Predictions of a model fitted to DFT for real and hypothetical materials (not simulated directly)

Within ML-r2SCAN, Ca5Si2N6 (C2/c) (remark: without LO-TO splitting) is found to have a highest-frequency Γ mode without LO–TO splitting of 894 cm^-1.
Within ML-HSE06 with spin-orbit coupling where it matters, over all directions, SnZn2GeAs4 (#119) is found to have an effective mass of electrons of 0.07 m₀.
Within ML-HSE06 + SOC, an InGaP (12.5% In)/Al0.5625Ga0.4375As0.9375Sb0.0625 heterostructure on a (001) GaP substrate (remark: this method failed a lab check) is found to have an E_v(In0.125Ga0.875P) - E_v(Al0.5625Ga0.4375As0.9375Sb0.0625) of -0.5 eV.
monolayer α-In2Se3 (octahedral In down) on AuAl2(111) was studied in ML-r2SCAN+rVV10, where its unrelaxed W_sep equals 1.4 J m-2.